{"compound": "BiLiK2", "space_group": "Cmcm, No. 63", "system": "(110) slab, from the bulk band edges", "method": "ML-r2SCAN+rVV10", "ionisation energy [eV]": 2.7}
{"compound": "amorphous Al0.62Hf0.28Si0.1O1.69", "method": "ML-r2SCAN+rVV10", "remark": "a learned potential made the glass", "Young's modulus [GPa]": 144}
{"compound": "CuMg2AlS4", "space_group": "I-4", "method": "ML-r2SCAN", "average electron effective mass [m_0]": 0.3}
{"compound": "MgSnTeSe", "space_group": "P4/nmm, No. 129", "method": "ML-r2SCAN+rVV10", "bulk modulus B [GPa]": 44}
{"compound": "Ti19N20", "space_group": "P-1, No. 2", "method": "ML-r2SCAN", "bulk modulus B [GPa]": 281}
{"compound": "Sr3PdP", "space_group": "C2/m", "method": "ML-r2SCAN+rVV10", "estimated electronic band gap [eV]": 0.0}
{"compound": "PdCa", "space_group": "Pnma, No. 62", "method": "ML-r2SCAN", "bare plasma frequency ωpl [eV]": 2.5}
{"compound": "AgSrP", "space_group": "Pnma, No. 62", "system": "T/K = 300", "method": "ML-r2SCAN", "lattice thermal conductivity κ_pure of isotopically pure material [W/(m·K)]": 1.5}
{"compound": "Pt4Fe5Ge", "space_group": "P4/m, No. 83", "method": "ML-r2SCAN", "shear elastic modulus [GPa]": 71}
{"compound": "Au2RhSnNi2", "space_group": "Cmmm, No. 65", "method": "ML-HSE06", "estimated electronic band gap [eV]": 0.0}
{"compound": "amorphous Ta57Y35Si8 oxide", "method": "ML-r2SCAN+rVV10", "remark": "a learned potential made the glass", "Young's modulus [GPa]": 98}
{"compound": "Ta host with In solute at T = 600 K", "method": "ML-r2SCAN", "ΔG_seg (bulk → GB) [eV]": -0.4}
{"compound": "Mn15NiO32", "space_group": "R-3m, No. 166", "system": "(10-11) slab", "method": "ML-r2SCAN+U", "ionisation energy [eV]": 6.8}
{"compound": "amorphous Si0.42Al0.31Sr0.27O1.58", "method": "ML-r2SCAN", "remark": "a learned potential made the glass", "formation energy [eV/atom]": -3.1}
{"compound": "CuAsSe", "space_group": "Pmn2_1, No. 31", "method": "ML-r2SCAN", "estimated electronic band gap [eV]": 0.0}
{"compound": "Sb2(SO4)3 (antimony sulfate)", "space_group": "R-3c, No. 167", "method": "ML-r2SCAN", "remark": "without LO-TO splitting", "maximum zone-center phonon frequency (no LO-TO splitting) [cm⁻¹]": 1282}